crystal; symmetry; case; method; remark; result
Ba2SrAs4; Fdd2; O on As's site, in the growth that favours it most; ML-r2SCAN+rVV10 with HSE06 band edges; further charges may be stable; E_form (EF at midgap) 1.88 eV
ZnSn(BO3)2; R-3; Zn and Sn on each other's sites, charge: 0; ML-DFT-r2SCAN; -; formation energy of a pair of neighbouring anti-site defects 1.47 eV
CdPSe₃ bilayer; -; -; ML-r2SCAN+rVV10; this method failed a lab check; separation work 0.249 J m⁻²
Y₆Mg₇GaCu₈; Immm; -; ML-DFT-r2SCAN; -; plasma frequency 3.23 eV
a-SiO₂/a-HfO₂ (oxide layer: 75% Nb + 25% La); -; -; ML-DFT-r2SCAN; "a learned potential made the glass; this method failed a lab check; the HfO2 is largely crystalline"; change in threshold voltage -0.280 V
(2 1 0) RhPd₇ surface; Fm3̄m; -; ML-DFT-r2SCAN; -; electron work function 4.82 eV
P6₃/mmc cobalt(0001)/Cmcm CaPtO₃(010); -; -; ML-r2SCAN+rVV10 with HSE06 band edges; this method failed a lab check; n-type Schottky barrier height 1.20 eV
film of P4₁2₁2 tellurium dioxide (101) on P6₃mc zinc oxide (0001)A; -; -; ML-r2SCAN+rVV10; this method failed a lab check; interface separation energy 1.37 J m⁻²
(1 1 0) ZrTiSb surface; I4/mmm; -; ML-DFT-r2SCAN; -; surface energy σ 1.43 J m⁻²
amorphous Sb29Ba10Se50Te11; -; -; ML-DFT-r2SCAN; a learned potential made the glass; static relative permittivity 27.4
Pd₂PbF₈; P2₁/c; at 300 K; ML-DFT-r2SCAN; -; lattice thermal conductivity without isotope scattering 1.22 W/mK
amorphous SiHfOxNy (Si:Hf = 94:6, O:N = 72:28); -; -; ML-r2SCAN+rVV10; a learned potential made the glass; energy of formation ΔEf -2.38 eV atom⁻¹